At the ML-r²SCAN with hybrid band edges level, Y0.6Ge0.4O1.7 on a SiGe3 substrate (remark: a learned potential made the glass; this method failed a lab check) shows a conduction-band offset ΔE_c (insulator minus the semiconductor) of 1.8 eV.

At the ML-r²SCAN level, Sc6RuAl in I4/mmm shows a bulk modulus B of 72 GPa.

According to ML-r²SCAN, a single phosphorus impurity atom in fcc Hf has a solution energy relative to the elemental solute of -0.8 eV.

According to ML-HSE, Ca3AsN3(001) in Cmcm (from the bulk band edges) has a VBM depth below vacuum of 3.6 eV.

At the ML-r²SCAN+rVV10 level, Ba2SiTe2S2(001) in P21/m shows an E_surf of 0.4 J/m^2.

According to ML-r²SCAN, Au2IrO3 in Pm has an estimated E_g of 0.0 eV.

At the ML-r²SCAN level, the (Ni_Sr + Sr_Ni) defect complex in SrNiSb in Pnma (charge: 0) shows a close anti-site pair energy of 3.6 eV.

At the ML-r²SCAN+rVV10 level, BaSrNBr(01-18) in R-3m shows an E_surf of 0.5 J/m^2.